# Machine-learning estimates for possibly hypothetical materials (not calculations)

[ML-r²SCAN+rVV10] Cu(111) bonded to RuO2(110): spacing = 1.37 Å
[ML-r²SCAN+rVV10] Co(0001) bonded to OsO2(101): spacing = 1.49 Å
[ML-r²SCAN+rVV10] K(110) on ZrSiO4(100) (zircon structure): spacing = 1.90 Å
[ML-r²SCAN+rVV10] Ni(001) on NbC(110) (rock salt structure): spacing = 1.75 Å
[ML-r²SCAN+rVV10] Rh(001) bonded to TaN-ended tungsten carbide-type TaN(10−11): spacing = 1.93 Å
[ML-r²SCAN+rVV10] Y(0001) on ZnAl2O4(001) (spinel structure): spacing = 1.76 Å
[ML-r²SCAN+rVV10] TiN(001) bonded to Ca-ended CaTiO3(010): spacing = 2.19 Å
[ML-r²SCAN+rVV10] Ga(010) on N-ended Ta2N(0001) (ε-Fe2N structure): spacing = 1.51 Å
[ML-r²SCAN+rVV10] Nb(110) bonded to TaN-ended tungsten carbide-type TaN(10−11): spacing = 1.99 Å
[ML-r²SCAN+rVV10] Ir(111) bonded to Ti5Si3(10−10): spacing = 1.79 Å
[ML-r²SCAN+rVV10] Pd(111) on Mg2SiO4(100) (olivine structure): spacing = 2.17 Å
[ML-r²SCAN+rVV10] Ag(001) bonded to LiNbO3(11−20): spacing = 2.09 Å
[ML-r²SCAN+rVV10] Al3Sc(111) on Mo-ended SrMoO3(001) (cubic perovskite structure): spacing = 1.92 Å
[ML-r²SCAN+rVV10] Zr(0001) on MoN(10−10) (δ-MoN structure): spacing = 1.49 Å
[ML-r²SCAN+rVV10] Sb(0001) bonded to WO3(−101): spacing = 2.01 Å
[ML-r²SCAN+rVV10] W(110) bonded to ZnTiO3(10−14): spacing = 1.41 Å
[ML-r²SCAN+rVV10] Os(0001) bonded to Li3PO4(010): spacing = 2.37 Å
[ML-r²SCAN+rVV10] Sr(111) on VC(001) (rock salt structure): spacing = 2.47 Å
[ML-r²SCAN+rVV10] K(110) bonded to Mo2C(101): spacing = 2.32 Å
[ML-r²SCAN+rVV10] Al3Sc(111) bonded to MgWO4(010): spacing = 1.92 Å
[ML-r²SCAN+rVV10] CoAl(110) bonded to α-cristobalite-type SiO2(001): spacing = 1.39 Å
[ML-r²SCAN+rVV10] Pb(111) on MoN(10−10) (δ-MoN structure): spacing = 2.27 Å
[ML-r²SCAN+rVV10] Ag(001) bonded to ReO3(110): spacing = 1.74 Å
[ML-r²SCAN+rVV10] Sb(0001) bonded to V2C(111): spacing = 1.36 Å